Output of a DFT surrogate (not simulated directly):

1. P4mm BaTiO3(100) on I4/mmm Sr4P2O(001), fit 2: ML-r2SCAN+rVV10 (remark: this method failed a lab check) interfacial work of separation 1.45 J m⁻²
2. AgNiCoF6 (Pbca): ML-r2SCAN+U+rVV10 hole mass 7.3 m0
3. RaCo$_{3}$V$_{2}$O$_{8}$(OH)$_{2}$ (No. 166), T = 300 K: ML-r2SCAN+U lattice thermal conductivity κ$_{l}$ in the absence of isotopic disorder 3.3 W/m-K
4. Ba$_{3}$SnS$_{4}$ (No. 160): ML-HSE06 predicted energy band gap 1.94 eV
5. non-crystalline gallium-antimony-selenium (13 at.% Ga, 36 at.% Sb and 51 at.% Se): ML-r2SCAN with HSE06's shift (remark: a learned potential made the glass; this method failed a lab check) predicted optical band gap (Tauc) 1.00 eV
6. LiSr$_{7}$Ru$_{2}$O$_{12}$ (No. 155): ML-r2SCAN incompressibility 102 GPa
7. (010) Al$_{2}$SiO$_{5}$ surface (No. 2): ML-r2SCAN ionisation energy 7.33 eV
8. MgPdIn5 (P4/mmm): ML-r2SCAN unscreened plasma frequency 6.94 eV
9. Ga4Zr3O12 (P-1), (031) surface, from the bulk band edges: ML-HSE06 ionisation energy 8.22 eV
10. LiAg$_{3}$TiS$_{4}$ (No. 215): ML-r2SCAN electron effective mass m* 2.17 m0
11. Ca$_{2}$Al$_{3}$InAg$_{9}$Pd$_{3}$ (No. 156): ML-r2SCAN formation enthalpy -0.30 eV per atom
12. Ga$_{2}$GeSe (No. 122), nitrogen substituting for selenium (NSe): ML-r2SCAN with HSE06 band edges (remark: further charges may be stable) E(0/-) - E$_{VBM}$ 0.01 eV